Rough figures, taken from calculations and perturbed at random

Formula  System  Theory  Remark  Binding energy for neutral defects (positive means attraction) [eV]
m-HfO2  pair made of Al substituting for Hf and Ba substituting for Hf (AlHf–BaHf)  approximate HSE06 hybrid DFT  the host may rearrange around Al_Hf–Ba_Hf(0); the host may rearrange around Ba_Hf(0)  1.68
monoclinic Ga2O3  pair made of Li substituting for Ga and Sn substituting for Ga (LiGa–SnGa)  approximate HSE06 hybrid DFT  -  2.7